Estimates, from a fitted model

For each compound: ML-estimated volume per atom V₀ [Å³/atom]; ML-estimated fusion temperature [K]; ML-estimated Debye temperature [kelvin]
ZrAg<sub>2</sub>C 15.61 1584 300
CuPdF6 11.93 729 290
CsNb<sub>6</sub>Br<sub>11</sub> 27.7 1045 150
KTiI<sub>3</sub> (No. 185) 37.1 892 120
AgH<sub>10</sub>C<sub>5</sub>SILi<sub>2</sub> 12.08 476 230
Dy<sub>2</sub>BaCdO<sub>5</sub> 14.96 2076 350
InH<sub>2</sub>S<sub>4</sub>Br<sub>4</sub>C<sub>6</sub>N<sub>2</sub> 20.2 504 160
CsFPd<sub>2</sub>S<sub>4</sub>Ge<sub>16</sub> 22.2 859 250
Nd<sub>3</sub>ReB<sub>7</sub> 12.83 2314 480
CsP<sub>2</sub>H<sub>6</sub>CO<sub>8</sub> 12.06 642 280
RbMgNH<sub>2</sub>O<sub>5</sub> 12.28 669 320
CsF<sub>0.98</sub>Pd<sub>0.02</sub> 27.6 938 170
Y<sub>6</sub>Co<sub>7</sub>Zn<sub>2</sub>O<sub>20</sub> 10.92 1859 470
Ce2CuGaS5 21.0 1559 300
Ce<sub>2</sub>Cd<sub>17</sub> (No. 194) 22.5 943 190
BCa<sub>2</sub>Cl<sub>2</sub>H<sub>6</sub>NSi 13.16 792 380
Er3HfBi5 27.5 1607 170
Al2Sr4LiB8Cl3O18 12.53 1453 470
KGd<sub>2</sub>Cr<sub>3</sub>Cu<sub>9</sub>P<sub>8</sub> 15.22 1423 330
SrSn(VO<sub>4</sub>)<sub>2</sub> 14.65 1550 380
K3NbS4 (Pnma) 29.2 1115 200
LaRbS2O8 13.93 1162 350
Eu2Ag4H6ClO4 13.28 846 230
C<sub>6</sub>Cl<sub>3</sub>H<sub>4</sub>NaO<sub>2</sub>S 14.35 457 240